Surrogate-model predictions

Ti2AlN(0001) grown on Sr3SnO(100) by ML-predicted r2SCAN+rVV10 -> work of separation 2.09 J/m²
LaSb(100) grown on Sn(100) by ML-predicted r2SCAN+rVV10 -> work of separation 1 J/m²
Sr3Ti2O7(001) grown on perovskite CaSnO3(010) by ML-predicted r2SCAN+rVV10 -> work of separation 2.8 J/m²
Sr2Nb2O7(010) grown on PbZrO3(001) by ML-predicted r2SCAN+rVV10 -> work of separation 1.12 J/m²
KZnF3(100) grown on InGaSb2(001) [zincblende (100)] by ML-predicted r2SCAN+rVV10 -> work of separation 0.61 J/m²
NiSb(10-10) grown on YIr2(110) by ML-predicted r2SCAN+rVV10 -> work of separation 2.83 J/m²
I4/mmm HfH2(101) on Cmcm YGe(111) by ML-predicted r2SCAN+rVV10 -> work of separation 1.77 J/m²
Ir(100) grown on AlNbO4(20-1) by ML-predicted r2SCAN+rVV10 (remark: this method failed a lab check: work of separation) -> work of separation 1.01 J/m²